| Formula | Symmetry | Theory | Re(ε) at 633 nm |
|---|---|---|---|
| Ca7Sn7S2 | P3112 | ML-r2SCAN | 7.1 |